Machine-learning estimates, not calculations

Formula  Theory  Separation work [J/m^2]
Zr3Te(100) (I-4) on a BaAg5(10-10) (P6/mmm) substrate  ML-estimated r2SCAN+rVV10  1.96